Properties predicted by machine learning for real and hypothetical materials (not calculations)

[ML-DFT-HSE06] Cs4B9S9 (P-1), (1-10) face, from the bulk band edges: ionisation energy = 5.40 eV
[ML-r2SCAN+rVV10] Al2VTe4 (P-3m1), (10-10) surface, from the bulk band edges: ionisation energy = 4.63 eV
[ML-DFT-HSE06] Ba2OsN4 (P21/m), (001) surface, from the bulk band edges: ionisation energy = 3.87 eV
[ML-DFT-r2SCAN] TiRhSb (F-43m), (110) face, from the bulk band edges: ionisation energy = 4.49 eV
[ML-DFT-r2SCAN] NdRhO3 (Pnma), (102) face, from the bulk band edges (remark: 4f levels left out): ionisation energy = 4.52 eV
[ML-DFT-HSE06] AgPbF3 (R-3c), (11-20) face, from the bulk band edges: ionisation energy = 6.82 eV
[ML-DFT-HSE06] TlCoSbF6 (P3), (10-10) face, from the bulk band edges: ionisation energy = 6.73 eV
[ML-DFT-HSE06] TiO2 (R-3m), (0001) surface, from the bulk band edges: ionisation energy = 9.54 eV
[ML-r2SCAN+rVV10] tin monoxide (SnO) (Pmn21), (010) face, from the bulk band edges: ionisation energy = 5.09 eV
[ML-DFT-HSE06] Ra2P2S6 (P21/c), (110) face, from the bulk band edges: ionisation energy = 6.32 eV
[ML-r2SCAN+U] NaCaCu2(HPO4)2(PO4) (C2/c), (110) face, from the bulk band edges: ionisation energy = 6.79 eV
[ML-DFT-HSE06] SrLaO3 (P-1), (10-1) face, from the bulk band edges: ionisation energy = 5.02 eV
[ML-DFT-HSE06] CaTiPd2Bi2 (I-42d), (101) face, from the bulk band edges: ionisation energy = 3.72 eV
[ML-DFT-r2SCAN] AgCd2BS4 (I-42m), (001) face, from the bulk band edges: ionisation energy = 5.37 eV
[ML-r2SCAN+U] Lu2O2(TeO3) (P21/c), (100) face, from the bulk band edges: ionisation energy = 5.93 eV
[ML-DFT-HSE06] BaAg2Se2 (C2/m), (10-1) face, from the bulk band edges: ionisation energy = 4.82 eV
[ML-r2SCAN+rVV10] GeCuS2 (Pnma), (100) surface, from the bulk band edges: ionisation energy = 5.26 eV
[ML-DFT-r2SCAN] CaRu2S6 (P-31m), (10-11) face, from the bulk band edges: ionisation energy = 5.70 eV
[ML-DFT-HSE06] ScRhO3 (R-3), (0001) face, from the bulk band edges: ionisation energy = 5.86 eV
[ML-DFT-r2SCAN] Pu2Cd3IrF18 (R-3), (01-12) face, from the bulk band edges: ionisation energy = 7.42 eV
[ML-DFT-HSE06] MgZn4Ni3F16 (C2/c), (22-1) face, from the bulk band edges: ionisation energy = 9.36 eV
[ML-r2SCAN+rVV10] Ca2In4As3P (P3m1), (10-13) face, from the bulk band edges: ionisation energy = 3.69 eV
[ML-r2SCAN+rVV10] ordered Al0.5Ga0.5Sb (I-42d), (001) face, from the bulk band edges: ionisation energy = 4.83 eV
[ML-DFT-HSE06] La2CCl2 (P-3m1), (0001) surface, from the bulk band edges: ionisation energy = 5.98 eV